Surrogate-model predictions

ML-r2SCAN+rVV10 run on orthorhombic AuSn4 (010) on top of cubic RbCl (100) (remark: this method failed a lab check: work of separation) finished: work per unit area to separate the interface into two free surfaces = 0.28 J/m^2
ML-r2SCAN+rVV10 run on R-3m RbErS2(10-14) on F-43m InP(110) finished: work per unit area to separate the interface into two free surfaces = 0.63 J/m^2
ML-r2SCAN+rVV10 run on orthorhombic IrSi (011) on top of 4H SiC (11-20) (remark: this method failed a lab check: work of separation) finished: work per unit area to separate the interface into two free surfaces = 2.87 J/m^2
ML-r2SCAN+rVV10 run on YSi (010)/Pt3Sn (111) interface (remark: this method has passed no lab check, and failed one on pairs that react) finished: reversible work per unit area to separate the interface into two free surfaces = 2.93 J/m^2